* a-SiO2 covered by Bi3Co: ML-DFT-r2SCAN (remark: a learned potential made the glass; this method failed a lab check) effective metal work function 4.03 eV
* a-SiO2 covered by largely disordered PdTi: ML-DFT-r2SCAN (remark: a learned potential made the glass; this method failed a lab check) effective metal work function 3.90 eV
* a-HfO2 covered by Co3Pb: ML-DFT-r2SCAN (remark: a learned potential made the glass; this method failed a lab check) effective metal work function 4.28 eV
* a-Al2O3 covered by crystalline AgIr: ML-DFT-r2SCAN (remark: a learned potential made the glass; this method failed a lab check) effective metal work function 4.73 eV
* a-HfO2 covered by crystalline VWN2: ML-DFT-r2SCAN (remark: a learned potential made the glass; this method failed a lab check) effective metal work function 3.91 eV
* a-Al2O3 covered by largely disordered Ti3W, with 7 O/nm² at the interface: ML-DFT-r2SCAN (remark: a learned potential made the glass; this method failed a lab check) effective metal work function 3.69 eV
* a-HfO2 covered by crystalline AgHf, with 2 O/nm² at the interface: ML-DFT-r2SCAN (remark: a learned potential made the glass; this method failed a lab check) effective metal work function 3.59 eV
* a-SiO2 covered by Co3Au: ML-DFT-r2SCAN (remark: a learned potential made the glass; this method failed a lab check) effective metal work function 4.42 eV
* a-ZrO2 covered by Zn3Au: ML-DFT-r2SCAN (remark: a learned potential made the glass; this method failed a lab check) effective metal work function 3.97 eV
* a-HfSiO4 covered by crystalline zirconium carbide, with 4.5 O/nm² at the interface: ML-DFT-r2SCAN (remark: a learned potential made the glass; this method failed a lab check) effective metal work function 3.85 eV
* a-SiO2 covered by Be3Ti: ML-DFT-r2SCAN (remark: a learned potential made the glass; this method failed a lab check) effective metal work function 3.85 eV
* a-HfSiO4 covered by crystalline Zr3HfN4: ML-DFT-r2SCAN (remark: a learned potential made the glass; this method failed a lab check) effective metal work function 3.90 eV
* a-HfO2 covered by Mo3Cr: ML-DFT-r2SCAN (remark: a learned potential made the glass; this method failed a lab check) effective metal work function 3.83 eV
* a-HfO2 covered by Sr3N: ML-DFT-r2SCAN (remark: a learned potential made the glass; this method failed a lab check) effective metal work function 3.26 eV
* a-Al2O3 covered by crystalline RuW: ML-DFT-r2SCAN (remark: a learned potential made the glass; this method failed a lab check) effective metal work function 4.51 eV
* a-HfO2 covered by crystalline W3ZrC4, with 4.5 O/nm² at the interface: ML-DFT-r2SCAN (remark: a learned potential made the glass; this method failed a lab check) effective metal work function 4.06 eV